| Crystal | Functional | Remark | Effective gate work function φm,eff [eV] |
|---|---|---|---|
| a-Al2O3–crystalline CuNb interface, with 4.5 interfacial O atoms per nm² | ML-r²SCAN | a learned potential made the glass; this method failed a lab check | 4.44 |